# Estimates from a network trained on simulations

compound; space group; case; theory; O adsorption energy (RPBE) [eV]
CaHf₄Rh₅; P4/mmm; (001) surface; ML-RPBE; -1.34